Output of a DFT surrogate for possibly hypothetical materials.

Formula, Space group, Functional, Ratio of bulk modulus to shear modulus
K2ZnH4, Pnma, ML-DFT-r2SCAN, 1.46
Ni2IrP4, "P-1, #2", ML-DFT-r2SCAN, 1.83
Ca3FeSbO7, "I4mm, #107", ML-r²SCAN+U, 1.99
Y6GaSe4S, "C2/m, #12", ML-r²SCAN+rVV10, 1.61
AgSO4, "P-1, #2", ML-DFT-r2SCAN, 1.93
BaAl4P2, "Cmmm, #65", ML-DFT-r2SCAN, 2.06
Si18H18N2, "P-1, #2", ML-r²SCAN+rVV10, 1.73
ScNi3Al2, P-3m1, ML-DFT-r2SCAN, 2.29
WNiP, "P-62m, #189", ML-DFT-r2SCAN, 2.90
C7H7NS4W, "Pm, #6", ML-r²SCAN+rVV10, 1.97
Zr15V9Se6S40, "P-6, #174", ML-DFT-r2SCAN, 1.67
Y2Au6Al3, "R-3c, #167", ML-DFT-r2SCAN, 3.11
Fe3CoNi10As16H6, "P-4m2, #115", ML-DFT-r2SCAN, 2.10
Ca2IrPtGe4, Amm2, ML-DFT-r2SCAN, 2.55
Ti3Mo3SnGe, "Cmc21, #36", ML-DFT-r2SCAN, 2.58
La3Y3In3Ni2Sn3Rh4, "P-62m, #189", ML-DFT-r2SCAN, 2.69
Ca9Al9Cu2Pt4Au3, "P-6, #174", ML-DFT-r2SCAN, 2.37
Sc11Se2S6O4, "Cmmm, #65", ML-DFT-r2SCAN, 1.75
EuNi5In, "R-3m, #166", ML-DFT-r2SCAN, 2.39
Ca5Sb2O2, "P4/mmm, #123", ML-r²SCAN+rVV10, 1.59
Pd5Si, "Cm, #8", ML-DFT-r2SCAN, 4.19
Rh2SnBi, "P21/c, #14", ML-DFT-r2SCAN, 2.32
As2AgGa, Pmma, ML-DFT-r2SCAN, 2.48
MgTiSn(AsO4)3, "R3c, #161", ML-r²SCAN+U, 2.50
Mo2NbSi6, "C222, #21", ML-DFT-r2SCAN, 1.247
Sr2Ga4AgGe3, "P-4m2, #115", ML-DFT-r2SCAN, 2.72
MgHfIn4, F-43m, ML-DFT-r2SCAN, 2.77
VZn2In4Rh3, R-3m, ML-DFT-r2SCAN, 2.90
Ba2Cu3AuAl4, "P-4m2, #115", ML-DFT-r2SCAN, 3.10
Eu2Y3Mn4Te2O16, "P-1, #2", ML-r²SCAN+U, 2.23
Ca2LaNi9, "R-3m, #166", ML-DFT-r2SCAN, 2.32
SrAl2, "Fd-3m, #227", ML-DFT-r2SCAN, 1.28